These calculated values have been blurred a little, so none is exact

[approximate HSE] monoclinic hafnium dioxide, (In(Hf)–Cu(i)) defect complex: binding energy (positive if they attract) (In_Hf(-1) + Cu_i(+2) → In_Hf–Cu_i(+1)) = 0.85 eV